Output of a DFT surrogate for materials that may not exist (not calculations):

Mg3AlB2P3N2 (P21/c); ML-DFT-r2SCAN; formation energy: -0.83 eV per atom
(30-34)-oriented Pu<sub>3</sub>ZnBi<sub>5</sub> surface (P6<sub>3</sub>/mcm, #193); ML-DFT-PBEsol; work function: 3.91 eV